According to ML-r²SCAN+rVV10, Cu2MnTe2 [F-43m] has an average LTC at room temperature excluding isotope scattering, from r2SCAN Boltzmann transport calculations of 2.2 W/m-K.
According to ML-r²SCAN, the (10-11) surface plane of TiMnGe [No. 189] has a work function of 3.8 eV.
According to ML-r²SCAN+rVV10, the (310) surface of YRh3Ni [Pm-3m] has a specific surface energy of 2.3 J/m².
At the ML-r²SCAN+rVV10 level, TaNbMn4 [P-3m1] shows a formation enthalpy of -0.1 eV atom⁻¹.
At the ML-r²SCAN+rVV10 level, the (10-1) surface plane of Ag4ICl8 [No. 12] shows a specific surface energy of 0.2 J/m².
At the ML-r²SCAN+rVV10 with HSE06 band edges level, the cubic platinum diarsenide (100)/orthorhombic ScAlN2 (010) [wurtzite (10-10)] heterojunction shows a ΔEv (PtAs2 relative to ScAlN2) of 1.9 eV.
At the ML-HSE level, AgGaTa2O6 [No. 12] shows an estimated E_gap of 2.7 eV.
At the ML-r²SCAN level, Fe21Ni3As32PdPt7 [No. 6] shows an incompressibility of 107 GPa.
At the ML-r²SCAN level, Mg3La/amorphous silica (remark: a learned potential made the glass) shows an ideal work of separation with unrelaxed surfaces of 1.7 J/m².
According to ML-r²SCAN, the HfNi2Si2/zinc sulfide (001) metal-semiconductor junction has an energy per unit interface area of 0.8 J/m².
According to ML-r²SCAN+rVV10, amorphous Ta64La14Bi12Zr10 oxide (remark: a learned potential made the glass) has a ΔE_form of -3.1 eV atom⁻¹.
According to ML-HSE06 + SOC, MgSe/Al0.125Ga0.875Sb on Al0.5Ga0.5As0.25Sb0.75(001) (remark: this method failed a lab check) has a ΔEc (Al0.125Ga0.875Sb relative to MgSe) of -0.1 eV.
At the ML-r²SCAN level, a dilute Rh dopant in Mo [No. 229] shows an enthalpy of solution from the pure element of 0.6 eV.
At the ML-r²SCAN+U level, Bi6Mg26Th4O43 [No. 2] shows an incompressibility of 119 GPa.
According to ML-r²SCAN, Mg3Ni9C2P [No. 164] has an estimated E_gap of 0.0 eV.
At the ML-HSE level, K3Li(SO4)2 [No. 164] shows an estimated E_gap of 7.6 eV.